Estimated by a model fitted to DFT

* hexagonal Ta4AlC3(0001)/rutile RuO2(110) junction: ML-r2SCAN+rVV10 work of separation (WoS) 4.61 J/m^2
* Re(0001)/NiGe(111): ML-r2SCAN+rVV10 (remark: this method has passed no lab check, and failed one on pairs that react) interfacial cleavage energy 3.93 J/m^2
* orthorhombic ZrSi(001)/orthorhombic MgGeN2(010) junction: ML-r2SCAN+rVV10 (remark: this method failed a lab check: work of separation) work of separation (WoS) 2.14 J/m^2
* Pd(111)/Ta-terminated ε-TaN-structured TaN(0001): ML-r2SCAN+rVV10 (remark: this method has passed no lab check, and failed one on pairs that react) interfacial cleavage energy 5.67 J/m^2
* cubic SrS(100)/rhombohedral NaTmS2(10-14) junction: ML-r2SCAN+rVV10 work of separation (WoS) 0.5 J/m^2
* trigonal Ge2Sb2Te5(0001)/cubic Cs2PtCl6(111) junction: ML-r2SCAN+rVV10 work of separation (WoS) 0.25 J/m^2
* hexagonal Hf2S(0001)/rhombohedral RbSmO2(10-11) junction: ML-r2SCAN+rVV10 (remark: this method failed a lab check: work of separation) work of separation (WoS) 0.95 J/m^2
* hexagonal ScB2(11-20)/CsCl-type NdCd(100) junction: ML-r2SCAN+rVV10 work of separation (WoS) 3 J/m^2
* hexagonal NbN(10-12)/CrB-type TaB(001) junction: ML-r2SCAN+rVV10 work of separation (WoS) 4.62 J/m^2
* cubic CoAl(110)/hexagonal ScB2(10-11) junction: ML-r2SCAN+rVV10 work of separation (WoS) 3.58 J/m^2
* hexagonal TlInS2(0001)/rhombohedral BiI3(0001) junction: ML-r2SCAN+rVV10 work of separation (WoS) 0.19 J/m^2
* R-3m NaLuS2(10-14) on Pbca PdS2(001): ML-r2SCAN+rVV10 work of separation (WoS) 0.56 J/m^2
* monoclinic As2Se3(010)/rhombohedral BaSiF6(11-20) junction: ML-r2SCAN+rVV10 work of separation (WoS) 0.24 J/m^2
* fcc Rh(100)/defect chalcopyrite ZnIn2Te4(001) junction: ML-r2SCAN+rVV10 (remark: this method failed a lab check: work of separation) work of separation (WoS) 2.67 J/m^2
* Ni(111)/quartz-structured SiO2(0001): ML-r2SCAN+rVV10 (remark: this method failed a lab check: a work of adhesion's change between two substrates) interfacial cleavage energy 0.36 J/m^2
* Ni(111)/Ta-terminated tungsten carbide-structured TaN(10−11): ML-r2SCAN+rVV10 (remark: this method has passed no lab check, and failed one on pairs that react) interfacial cleavage energy 4.58 J/m^2
* CrB-type NiB(111)/tetragonal TiGa3(001) junction: ML-r2SCAN+rVV10 work of separation (WoS) 3.24 J/m^2
* P63/mcm Hf5Al3N(10-10) on I4/mmm Hf3Te2(001): ML-r2SCAN+rVV10 work of separation (WoS) 0.86 J/m^2
* rhombohedral Bi2Se3(0001)/orthorhombic SnS(100) junction: ML-r2SCAN+rVV10 work of separation (WoS) 0.3 J/m^2